ML estimates for materials that may not exist (not first-principles results).

Within ML-r²SCAN, KSi₄Ir₇Au₃ (P312) is found to have a compression modulus of 131 GPa.
Within ML-r²SCAN, a neutral vacancy on the Rh sublattice in Pt₃Rh₂ (P6₃/mmc) (Rh-rich) is found to have a formation energy of 0.93 eV.
Within ML-HSE, BaCuSi₄AgAuSe₁₀ (P2₁2₁2₁) is found to have an estimated VBM–CBM gap of 1.22 eV.
Within ML-r²SCAN+rVV10 with HSE06 band edges, a film of Ta(110) on LiYF₄(112) is found to have a Schottky barrier height for electrons of 3.61 eV.